Task: estimate the ML-r²SCAN result for VMn2Pd9 (Pmm2).
Answer: bulk modulus 168 GPa

Task: estimate the ML-r²SCAN result for Au₄Ba₃CaGa₅ (P321, no. 150).
Answer: bulk modulus 52 GPa

Task: estimate the ML-r²SCAN result for H₂KO₄V (P2₁2₁2₁, no. 19).
Answer: bulk modulus 25 GPa

Task: estimate the ML-r²SCAN result for In₃MgZn₂ (P4/mmm, no. 123).
Answer: bulk modulus 52 GPa

Task: estimate the ML-r²SCAN result for BaLiO₆ReSr (P1̄, no. 2).
Answer: bulk modulus 94 GPa

Q: What does ML-r2SCAN+rVV10 give for MnInSn2S5 (Cmc21)?
A: The bulk modulus is 32 GPa.

Task: estimate the ML-r²SCAN result for LaNb₄ (I4/m, no. 87).
Answer: bulk modulus 103 GPa

Q: What does ML-r²SCAN give for GeNi5 (P4/mmm)?
A: The bulk modulus is 210 GPa.

Task: estimate the ML-r²SCAN result for AsCa₃ (Cmcm, no. 63).
Answer: bulk modulus 29 GPa

Task: estimate the ML-PBEsol result for Ag₂FeNb₁₀Ni₂Ti₃ (Cmmm, no. 65).
Answer: bulk modulus 168 GPa

Q: What does ML-r2SCAN+rVV10 give for CeKPdSe₃ (P2₁/m, no. 11)?
A: The bulk modulus is 34 GPa.

Task: estimate the ML-r²SCAN result for Co₅Ge₅O₆Te₉ (P3̄1m, no. 162).
Answer: bulk modulus 32 GPa